Approximate values: calculated results with some random noise added.

For a system consisting of Pnma BaCu2Se2(001) on P21/c Ba3P14(10-1), the approximate r2SCAN+rVV10 work of separation is about 0.80 J/m².
For a film of Ir(111) (Fm-3m) on RuO2(101) (P4_2/mnm), we find the approximate r2SCAN+rVV10 work of separation to be 2.71 J/m².
Using approximate r2SCAN+rVV10, we find that the work of separation for a film of MoTe2(001) (P2_1/m) on ZnSiO3(110) (C2/c) (remark: this method failed a lab check: work of separation) is about 0.01 J/m².
Within the approximate r2SCAN+rVV10 approximation, the work of separation for Fddd RuAl2(001) on F-43m BP(110) takes the value 2.12 J/m².
Density functional theory with approximate r2SCAN+rVV10 puts the work of separation for a film of MoSe2(0001) (P6_3/mmc) on RuSb2(010) (Pnnm) at 0.48 J/m².
If you need the work of separation for a film of Nb3Ge(110) (Pm-3n) on Lu2WO6(001) (P2/c) (remark: this method failed a lab check: work of separation), approximate r2SCAN+rVV10 gives 2.9 J/m².
For reference, the approximate r2SCAN+rVV10 work of separation for P-31m Ta2N(0001) on P4/nmm CaHCl(001) (remark: this method failed a lab check: work of separation) is 1.0 J/m².
We report the approximate r2SCAN+rVV10 work of separation for a film of MnPt(110) (P4/mmm) on Bi(0001) (R-3m) as 1.18 J/m².
[approximate r2SCAN+rVV10] The work of separation for a film of LaMg2(100) (Fd-3m) on Ag(100) (Fm-3m) is about 1.8 J/m².
